Properties predicted by machine learning for known or invented materials (not simulated directly):

With ML-DFT-HSE06, we obtain for the (112) surface of SrYAgSe3 [Cmcm] (from the bulk band edges) an IP of 5.09 eV.
Calculations on Al(111) on ZnWO4(010) (wolframite structure) with ML-r2SCAN+rVV10 (remark: this method failed a lab check) yield a W_sep of 0.91 J/m².